Crystal  Theory  Remark  Work of separation [J/m²]
rhombohedral Al₂O₃(0001) covered by hexagonal SrAg₅(0001), coincidence cell 3  ML-r²SCAN+rVV10  this method failed a lab check  1.5